Surrogate-model predictions

{"compound": "cubic LaMg3(111) with a cubic YMg(111) overlayer", "method": "ML-predicted r²SCAN+rVV10", "interface separation energy [J m⁻²]": 2.52}
{"compound": "AgMg(110)/MgO(001) interface", "method": "ML-predicted r²SCAN+rVV10", "remark": "this method failed a lab check: a work of adhesion's change between two substrates", "work of interfacial separation per unit area [J m⁻²]": 0.55}